Estimates for ideal, clean interfaces

Crystal	Method	Remark	Work of separation [J/m^2]
tetragonal RbAlF4(100) deposited on trigonal BaMg2Bi2(10-11)	ML-r2SCAN+rVV10	-	0.5
cubic Nb(110) deposited on trigonal BeF2(10-10)	ML-r2SCAN+rVV10	this method failed a lab check: work of separation	1
cubic TbZn(100) deposited on hexagonal Na3Sb(0001)	ML-r2SCAN+rVV10	this method failed a lab check: work of separation	1
hexagonal Tc(0001) deposited on tetragonal CaZnF4(112)	ML-r2SCAN+rVV10	this method failed a lab check: work of separation	1
hexagonal Mg(0001) deposited on orthorhombic SrSi6N8(110)	ML-r2SCAN+rVV10	this method failed a lab check: work of separation	2.2
orthorhombic Ag3Sn(021) deposited on orthorhombic PtGe(011)	ML-r2SCAN+rVV10	-	1.6
Pm-3m ErMg(100) on Pm-3m ScAl3(110)	ML-r2SCAN+rVV10	-	2.4
Fm-3m Ni(110) on I4/m Ga2Te5(100)	ML-r2SCAN+rVV10	this method failed a lab check: work of separation	2.2
cubic Co2FeAl(111) deposited on hexagonal CdS(10-10)	ML-r2SCAN+rVV10	this method failed a lab check: work of separation	1.9
hexagonal Hf(10-11) deposited on trigonal PtS2(0001)	ML-r2SCAN+rVV10	this method failed a lab check: work of separation	3.3
cubic CdS(110) deposited on cubic PbSe(110)	ML-r2SCAN+rVV10	-	0.8
hexagonal Be(0001) deposited on cubic PrMg(100)	ML-r2SCAN+rVV10	-	2.3
Rh(001)/Bi2O3(010) (bismite structure)	ML-r2SCAN+rVV10	this method failed a lab check: a work of adhesion's change between two substrates	1.2
tetragonal NbGa3(001) deposited on tetragonal Ta2B(101)	ML-r2SCAN+rVV10	-	4
tetragonal Pt2Si(101) deposited on hexagonal RhTe(10-11)	ML-r2SCAN+rVV10	-	2.4
Mo(110)/ZnGa2O4(001) (spinel structure)	ML-r2SCAN+rVV10	this method failed a lab check: a work of adhesion's change between two substrates	1.8
hexagonal Ti3SiC2(0001) deposited on hexagonal Zr5Al3C(10-10)	ML-r2SCAN+rVV10	-	3.5
cubic TaIr3(110) deposited on cubic SrTl(110)	ML-r2SCAN+rVV10	-	3.3
cubic CoSi2(111) deposited on cubic Fe4N(100)	ML-r2SCAN+rVV10	-	4.2
cubic Co2MnSi(111) deposited on cubic CaO(100)	ML-r2SCAN+rVV10	this method failed a lab check: work of separation	1.4
cubic Al(100) deposited on cubic YPd3(111)	ML-r2SCAN+rVV10	-	3.2
monoclinic Ni3Sn4(001) deposited on cubic LiBr(100)	ML-r2SCAN+rVV10	this method failed a lab check: work of separation	0.4
hexagonal ZrNi3(10-10) deposited on cubic PbSe(100)	ML-r2SCAN+rVV10	this method failed a lab check: work of separation	2
cubic Cr(110) deposited on tetragonal CuAlTe2(110)	ML-r2SCAN+rVV10	this method failed a lab check: work of separation	2
hexagonal Cd(0001) deposited on hexagonal Ru7B3(0001)	ML-r2SCAN+rVV10	-	2.9
cubic LaMg(110) deposited on hexagonal YSF(10-10)	ML-r2SCAN+rVV10	this method failed a lab check: work of separation	1.1
orthorhombic SrRuO3(010) deposited on rhombohedral CaSnO3(10-14)	ML-r2SCAN+rVV10	this method failed a lab check: work of separation	1.5
tetragonal Mn2Au(103) deposited on cubic KH(100)	ML-r2SCAN+rVV10	this method failed a lab check: work of separation	0.7
Ta(110)/Ca-terminated CaTiO3(010) (orthorhombic perovskite structure)	ML-r2SCAN+rVV10	this method failed a lab check: a work of adhesion's change between two substrates	1.7
orthorhombic BaCu2S2(001) deposited on rhombohedral Al2O3(0001)	ML-r2SCAN+rVV10	-	1.3
P63/mmc Pt2Si3(0001) on Pnma HfSi(001)	ML-r2SCAN+rVV10	-	3.1
orthorhombic Fe3C(010) deposited on hexagonal SrAgP(0001)	ML-r2SCAN+rVV10	this method failed a lab check: work of separation	2.2